Compound	Symmetry	Case	Theory	Remark	Result
cubic SrPd<sub>2</sub>(100) on top of hexagonal WSe<sub>2</sub>(0001)	-	-	ML-r2SCAN+rVV10	this method failed a lab check	ideal work of separation (W<sub>sep</sub>) 0.93 J m⁻²
MnTiSe<sub>4</sub>	P2/m	-	ML-r2SCAN+rVV10	-	ω<sub>p</sub> 1.68 eV
Sr4Al3Sn	Pmm2	-	ML-r2SCAN	-	G 19.9 GPa
BaLaPSe	R3m	-	ML-r2SCAN and r2SCAN+rVV10	-	ε<sub>s</sub> 20.5
amorphous Ta0.8Tb0.2O2.3 on 3C-SiC	-	-	ML-r2SCAN with hybrid band edges	a learned potential made the glass; this method failed a lab check; 4f levels left out	electron tunneling barrier 1.59 eV
Cs<sub>3</sub>La<sub>2</sub>Sc<sub>3</sub>O<sub>9</sub>	Ia-3	-	ML-r2SCANh	without LO-TO splitting	highest Γ-point phonon frequency 682 cm⁻¹
Sc<sub>3</sub>ZrSi<sub>8</sub>	Pmm2	neutral vacant silicon site (Vac<sub>Si</sub>), Si-rich	ML-r2SCAN	-	defect formation enthalpy ΔH<sub>f</sub> 0.81 eV
RuAl(110)/ZnWO<sub>4</sub>(010) interface	-	-	ML-r2SCAN+rVV10 with HSE06 band edges	-	n-type SBH 0.50 eV
KLa2AuO4	P-3m1	interstitial H	an ML model of the study of a defect (r2SCAN, against HSE06's band edges)	further charges may be stable	energy of formation of the defect with the Fermi energy at the gap centre, in the growth limit that favours it 1.35 eV
hexagonal Sr(10-10) on top of rhombohedral CaCO<sub>3</sub>(10-14)	-	-	ML-r2SCAN+rVV10	this method failed a lab check	ideal work of separation (W<sub>sep</sub>) 0.60 J m⁻²
junction between GaAsP (P fraction 0.9375) and SiSn (Sn fraction 0.09375), pseudomorphic on Ge(110)	-	-	ML-HSE06 + spin-orbit coupling	this method failed a lab check	conduction band lineup (Si<sub>0.90625</sub>Sn<sub>0.09375</sub> measured from GaAs<sub>0.0625</sub>P<sub>0.9375</sub>) -0.41 eV
Cd<sub>2</sub>SeS	P-4m2	-	an ML model of an optimally tuned hybrid with spin-orbit coupling	-	predicted E<sub>gap</sub> 2.11 eV